amorphous Ti0.8Sc0.2O1.63N0.18 on GaN by ML-r²SCAN with hybrid band edges (remark: a learned potential made the glass; this method failed a lab check) -> electron injection barrier 0.53 eV